These calculated values have been blurred a little, so none is exact

approximate hybrid DFT (HSE06) run on 3C-silicon carbide [#216], P_i diffusion, charge state +1, unpaired electrons: 2 (remark: If the spin changes on the way, to 0 unpaired electrons, the barrier in HSE06 could be as low as 2.20 eV) finished: migration barrier (in all three dimensions) = 2.54 eV
approximate DFT (r2SCAN) run on rhombohedral yttrium oxyfluoride [#166], Ga_i diffusion, charge state +1 finished: migration barrier (within the (0 0 1) plane) = 1.23 eV
approximate hybrid DFT (HSE06) run on β-silicon nitride [#176], Vac_N-mediated S_N diffusion, charge state +2 finished: migration barrier (in all three dimensions) = 5.63 eV
approximate DFT (r2SCAN) run on rock-salt magnesium oxide [#225], Au_i diffusion, charge state +1 finished: migration barrier (in all three dimensions) = 0.59 eV
approximate DFT (r2SCAN) run on wurtzite aluminum nitride [#186], Zn_i diffusion, charge state +2 finished: migration barrier (within the (0 0 1) plane) = 0.63 eV
approximate hybrid DFT (HSE06) run on zinc-blende ZnTe [#216], Vac_Te-mediated P_Te diffusion, charge state -1 finished: migration barrier (in all three dimensions) = 2.91 eV
approximate hybrid DFT (HSE06) run on wurtzite gallium nitride [#186], Na_i diffusion, charge state +1 finished: migration barrier (along [0 0 1]) = 2.65 eV
approximate hybrid DFT (HSE06) run on zinc-blende boron arsenide [#216], Mn_i diffusion, charge state +1, unpaired electrons: 4 finished: migration barrier (in all three dimensions) = 1.26 eV
approximate DFT (r2SCAN) run on GeO2 [P3121], Si migration by the interstitial mechanism, α-quartz, charge +4 (remark: The lowest form's or the saddle's largest moves, in the smaller cell and then in HSE06, add up to over 0.8 Å, so HSE06's value is less sure) finished: migration barrier (along [0 0 1]) = 1.03 eV
approximate hybrid DFT (HSE06) run on ordered ferroelectric HZO [#7], Na_i diffusion, charge state +1 finished: migration barrier (along [1 0 0]) = 2.51 eV
approximate DFT (r2SCAN) run on bulk 2H-tungsten disulfide [#194], Sn_i diffusion, charge state +2 (remark: r2SCAN's barrier changed by -0.31 eV from the smaller supercell to the larger, so it may not be converged in the cell's size) finished: migration barrier (within the (0 0 1) plane) = 1.43 eV
approximate DFT (r2SCAN) run on rock-salt tantalum carbide [#225], F_i diffusion finished: migration barrier (in all three dimensions) = 0.97 eV
approximate DFT (r2SCAN) run on polar orthorhombic hafnium oxide [#29], Mn_i diffusion, charge state 0, unpaired electrons: 1 (remark: If the spin changes on the way, to 3 unpaired electrons, the barrier in r2SCAN could be as low as 1.61 eV; If the spin changes on the way, to 3 unpaired electrons, the barrier in HSE06 could be as low as 1.47 eV) finished: migration barrier (along [0 0 1]) = 2.49 eV
approximate DFT (r2SCAN) run on Ag [Fm-3m], N migration by the interstitial mechanism, fcc finished: migration barrier (in all three dimensions) = 0.69 eV
approximate hybrid DFT (HSE06) run on MoS2 [P63/mmc], Hf migration by the interstitial mechanism, bulk 2H, charge 0 (remark: In r2SCAN a form with the displaced host atom further from the guest, or the host further rearranged, lies up to 0.3 eV below the lowest compact form; If the spin changes on the way, to 2 unpaired electrons, the barrier in r2SCAN could be as low as 1.14 eV) finished: migration barrier (within the (0 0 1) plane) = 1.53 eV
approximate DFT (r2SCAN) run on hexagonal lanthanum oxide [#164], Sn_i diffusion, charge state 0 finished: migration barrier (within the (0 0 1) plane) = 0.51 eV
approximate DFT (r2SCAN) run on ordered crystalline IGZO [#10], Hf_i diffusion, charge state +4 (remark: In r2SCAN a form with the displaced host atom further from the guest, or the host further rearranged, lies up to 0.9 eV below the lowest compact form) finished: migration barrier (along [0 1 0]) = 2.3 eV
approximate hybrid DFT (HSE06) run on anatase titanium dioxide [#141], Vac_O-mediated S_O diffusion, charge state +2 finished: migration barrier (in all three dimensions) = 2.14 eV
approximate DFT (r2SCAN) run on LaAlO3 [R-3c], W migration by the interstitial mechanism, rhombohedral, charge +2, unpaired electrons: 2 (remark: If the spin changes on the way, to 0 unpaired electrons, the barrier in r2SCAN could be as low as 1.05 eV, or lower if opposite spins part; If the spin changes on the way, to 0 unpaired electrons, the barrier in HSE06 could be as low as 1.02 eV, or lower if opposite spins part) finished: migration barrier (along [1 2 -1]) = 1.81 eV
approximate DFT (r2SCAN) run on zinc-blende gallium arsenide [#216], Vac_Ga-mediated Be_Ga diffusion, charge state -4 (remark: The guest and the vacancy have formal charges of one sign, so they may repel, and be kept together only by the definition) finished: migration barrier (in all three dimensions) = 2.5 eV
approximate hybrid DFT (HSE06) run on zircon-type ZrSiO4 [#141], W_i diffusion, charge state +2, unpaired electrons: 2 (remark: If the spin changes on the way, to 0 unpaired electrons, the barrier in r2SCAN could be as low as 0.99 eV; If the spin changes on the way, to 0 unpaired electrons, the barrier in HSE06 could be as low as 1.05 eV) finished: migration barrier (along [0 0 1]) = 1.14 eV
approximate DFT (r2SCAN) run on zinc-blende indium phosphide [#216], Vac_In-mediated Ge_In diffusion, charge state -2 finished: migration barrier (in all three dimensions) = 2.64 eV
approximate DFT (r2SCAN) run on zinc-blende boron nitride [#216], Zn_i diffusion, charge state 0 (remark: At the highest saddle the closed shell isn't the lowest electronic state) finished: migration barrier (in all three dimensions) = 3.77 eV
approximate DFT (r2SCAN) run on monoclinic zirconia [#14], Pd_i diffusion, charge state 0 finished: migration barrier (within the (1 0 0) plane) = 2.54 eV
approximate DFT (r2SCAN) run on Y2O3 [Ia-3], Ar migration by the interstitial mechanism, bixbyite, charge 0 finished: migration barrier (in all three dimensions) = 2 eV
approximate hybrid DFT (HSE06) run on ordered zinc-blende InGaAs2 [#115], Sn_i diffusion, charge state +2 (remark: In r2SCAN a form with the displaced host atom further from the guest, or the host further rearranged, lies up to 0.1 eV below the lowest compact form) finished: migration barrier (within the (0 0 1) plane) = 1.03 eV
approximate hybrid DFT (HSE06) run on diamond-cubic germanium [#227], Mo_i diffusion, charge state +1, unpaired electrons: 1 (remark: The search reached its limit of time before it had tried every likely hop, so a lower path is likelier than usual; The program warned of excitonic_instability at the lowest form or on the highest hop, so an electronic state may not be the lowest; If the spin changes on the way, to 3 unpaired electrons, the barrier in r2SCAN could be as low as 0.68 eV; If the spin changes on the way, to 5 unpaired electrons, the barrier in r2SCAN in the smaller cell could be as low as 0.83 eV) finished: migration barrier (in all three dimensions) = 1.53 eV
approximate hybrid DFT (HSE06) run on SnO2 [P42/mnm], Au migration by the interstitial mechanism, rutile, charge +3 finished: migration barrier (along [0 0 1]) = 0.68 eV
approximate DFT (r2SCAN) run on bcc tantalum [#229], F_i diffusion finished: migration barrier (in all three dimensions) = 0.06 eV
approximate hybrid DFT (HSE06) run on YF3 [Pnma], Al migration by the interstitial mechanism, orthorhombic, charge +3 finished: migration barrier (along [0 1 0]) = 2.06 eV